Machine-learning estimates, not calculations

{"compound": "rhombohedral MoB₂(101̄4)/hexagonal LiO(101̄0) stack", "method": "ML-estimated r²SCAN+rVV10", "remark": "this method failed a lab check: work of separation", "work of separation [J/m²]": 1.13}